# Values estimated by a neural network for materials that may not exist (not first-principles results)

formula	method	remark	n-type Schottky barrier height [eV]
film of Mo$_3$Os on ZnO(0001)	ML-r2SCAN with HSE06 band edges	this method failed a lab check	-0.35
film of Rh$_3$Te$_2$ on 4H-SiC(0001)	ML-r2SCAN with HSE06 band edges	this method failed a lab check	1.35
film of MgB$_2$ on CdZnTe$_2$(110)	ML-r2SCAN with HSE06 band edges	this method failed a lab check	0.45
film of HfIr$_3$ on BAs(001)	ML-r2SCAN with HSE06 band edges	this method failed a lab check	1.25
film of ScIr on 6H-SiC(0001)	ML-r2SCAN with HSE06 band edges	this method failed a lab check	1.13
film of BeCu on F-terminated diamond(110)	ML-r2SCAN with HSE06 band edges	this method failed a lab check	0.74
film of VGe$_2$ on Cd$_2$SeTe(001)	ML-r2SCAN with HSE06 band edges	this method failed a lab check	0.02
Rh2Sn on diamond(111)	ML-r2SCAN with HSE06 band edges	this method failed a lab check	4.20
film of NiSi$_2$ on β-Ga$_2$O$_3$(001)	ML-r2SCAN with HSE06 band edges	this method failed a lab check	0.42
Y2Au on Si(001), with segregated Mo	ML-r2SCAN with HSE06 band edges	this method failed a lab check	0.17
TaB on In2AsP(110)	ML-r2SCAN with HSE06 band edges	this method failed a lab check	-0.10
film of LaRu$_2$ on 3C-SiC(110)	ML-r2SCAN with HSE06 band edges	this method failed a lab check	0.56
film of AuSb$_2$ on 6H-SiC(000$\bar{1}$)	ML-r2SCAN with HSE06 band edges	this method failed a lab check	1.51
film of ZrNi$_2$Ga on GaN(0001)	ML-r2SCAN with HSE06 band edges	this method failed a lab check	0.78
film of Ir on 4H-SiC(0001)	ML-r2SCAN with HSE06 band edges	this method failed a lab check	2.19
CaMg2 on diamond(001)	ML-r2SCAN with HSE06 band edges	this method failed a lab check	4.38